Formula, Theory, Electron barrier [eV]
film of iron(110) on strontium orthotitanate (001) (K2NiF4 structure), ML-r2SCAN+rVV10 with HSE06 band edges, 0.04